an a-Al$_{0.5}$Si$_{0.5}$N$_{1.17}$/1L MoS$_{2}$ gate stack was studied in ML-r²SCAN with hybrid band edges (remark: a learned potential made the glass; this method failed a lab check), where its conduction band offset (insulator relative to the semiconductor) equals 1.6 eV.
amorphous SiO2/HfO2 with an oxide layer of 50% Al and 50% Ti was studied in ML-DFT-r2SCAN (remark: a learned potential made the glass; this method failed a lab check; the HfO2 is largely crystalline), where its threshold-voltage change (ΔV$_{TH}$) equals 0.08 V.
CaFeF5 (C2/c) was studied in ML-DFT-r2SCAN, where its Tr(κ$_{L}$)/3 of the isotopically pure material at room temperature (BTE, r2SCAN functional) equals 2.2 W/mK.
Within ML-r²SCAN+rVV10, non-crystalline La$_{24.3}$Al$_{13.4}$Ca$_{2.8}$O$_{59.4}$ (remark: a learned potential made the glass) is found to have a density (d) of 5.2 g/cm³.
a MgGa$_{2}$ contact on AlP(110) was studied in ML-DFT-r2SCAN, where its interfacial energy γ equals 0.7 J/m2.
Within ML-HSE06, on the structure from r²SCAN, CsNbWO6 (Imma) is found to have a HSE06 electronic dielectric constant of 4.6.
NaTl3Ce2Se6 (C2/m) was studied in ML-r²SCAN and r²SCAN+rVV10, where its total (electronic + ionic) dielectric constant equals 24.
Within ML-DFT-r2SCAN, Hf$_{2}$Ge (P6$_{2}$22) is found to have a heat of formation of -0.7 eV per atom.
Within ML-r²SCAN and HSE06, CsK(ClO$_{4}$)$_{2}$ (R$\bar{3}$m) is found to have an ε$_{∞}$ of 2.1.
Within ML-DFT-r2SCAN, TeH$_{28}$C$_{20}$Br$_{3}$NO$_{5}$ (C2) (remark: without LO-TO splitting) is found to have a highest phonon wavenumber at q = 0 (without LO–TO splitting) of 3327 cm-1.
BaAu6Si2 (P4/mmm) was studied in ML-DFT-r2SCAN, where its intraband plasma energy at the r2SCAN level equals 5.0 eV.
BL TaNiTe$_{2}$ was studied in ML-r²SCAN+rVV10 (remark: this method failed a lab check), where its work of separation W$_{sep}$ equals 0.37 J/m2.
A (11$\bar{2}$1) slab of SnS (P6$_{3}$mc) was studied in ML-r²SCAN+rVV10, where its γ$_{surf}$ equals 0.3 J/m2.
Au2Sc3O6 (P-62m) was studied in ML-DFT-r2SCAN, where its bulk modulus equals 140 GPa.
Within ML-r²SCAN+U, the neutral O vacancy in Sr$_{3}$V$_{5}$O$_{12}$ (I4$_{1}$/acd) (O-rich conditions) is found to have an E$_{f}$ of 5.1 eV.
Within ML-DFT-r2SCAN, a (10$\bar{1}$0) slab of Sr$_{2}$Ca$_{17}$ (P6$_{3}$/mmc) is found to have a vacuum work function of 2.9 eV.